Estimated by a model fitted to DFT

- 4H-SiC [P63mc], Sb on Si's site next to a vacancy of C: surrogate hybrid DFT (HSE06) pairing energy for (Sb(Si)-v(C))[0] formed from Sb(Si)[+] + v(C)[-] (energy released on pairing) 2.55 eV
- monoclinic HfO₂, nearest-neighbor Nᵢ–Lu(Hf) pair: ML-predicted hybrid DFT (HSE06) (remark: shallow levels aren't counted) charge-state transition level (0/-) under the CBM 2.86 eV
- theta-Al₂O₃ [#12], nearest-neighbor v(O)–As(Al) pair: ML-predicted hybrid DFT (HSE06) pairing energy for Fermi energy at mid-gap (energy released on pairing) 1.99 eV
- ZrO₂ [#137], migration of the Sn interstitial, tetragonal, net charge +4: ML-predicted DFT (r2SCAN) migration barrier 2.58 eV
- rutile SnO2 [P42/mnm], Ta on Sn's site next to interstitial F: surrogate hybrid DFT (HSE06) pairing energy for Fermi energy at the conduction band edge (energy released on pairing) 0.77 eV
- alpha-quartz SiO₂, nearest-neighbor P(O)–Mg(Si) pair: surrogate hybrid DFT (HSE06) (remark: shallow levels aren't counted) charge-state transition level (-/2-) referenced to the VBM 5.56 eV
- wurtzite GaN [#186], nearest-neighbor Crᵢ–Sn(Ga) pair: estimated hybrid DFT (HSE06) pairing energy for Fermi energy at the valence band edge (energy released on pairing) -1.65 eV
- wurtzite AlN [P63mc], Mn on Al's site next to interstitial Al: ML-estimated hybrid DFT (HSE06) (remark: shallow levels aren't counted) charge-state transition level (+/0) referenced to the VBM 4.54 eV
- diamond cubic Si [Fd-3m], Mg on Si's site next to interstitial Co: surrogate hybrid DFT (HSE06) pairing energy for Fermi energy at the valence band edge (energy released on pairing) 0.86 eV